Estimates for ideal, clean interfaces

{"compound": "Ti₂AlC(0001) covered by Gd₂BiO₂(001)", "method": "ML-estimated r2SCAN+rVV10", "separation work [J m⁻²]": 3.4}
{"compound": "P-6m2 MoC(10-10) on Pnma Sr2Sn(100)", "method": "ML-estimated r2SCAN+rVV10", "remark": "this method failed a lab check: work of separation", "separation work [J m⁻²]": 1.5}
{"compound": "Fm-3m LaMg3(111) on F-43m ScPdSb(100)", "method": "ML-estimated r2SCAN+rVV10", "remark": "this method failed a lab check: work of separation", "separation work [J m⁻²]": 1.9}
{"compound": "AcH₂(110) covered by TiB₂(101̄1)", "method": "ML-estimated r2SCAN+rVV10", "separation work [J m⁻²]": 1.6}
{"compound": "P63/mmc Be(10-10) on P21/c Co2Al9(001)", "method": "ML-estimated r2SCAN+rVV10", "separation work [J m⁻²]": 3}
{"compound": "Fm-3m Co2FeAl(110) on P21/m NbSe3(001)", "method": "ML-estimated r2SCAN+rVV10", "separation work [J m⁻²]": 1.9}
{"compound": "Cr₃C₂(001) covered by VB₂(101̄2)", "method": "ML-estimated r2SCAN+rVV10", "separation work [J m⁻²]": 4.9}
{"compound": "Pm-3m TmMg(110) on Fm-3m NiSi2(111)", "method": "ML-estimated r2SCAN+rVV10", "separation work [J m⁻²]": 3}